Calculated results with some random noise added

HfO2 (Pca21), Al on Hf's site next to La on Hf's site; approximate HSE06 hybrid DFT; binding energy (positive if bound) for Al_Hf[-1] + La_Hf[-1] ⇌ (Al_Hf–La_Hf)[-2] 0.24 eV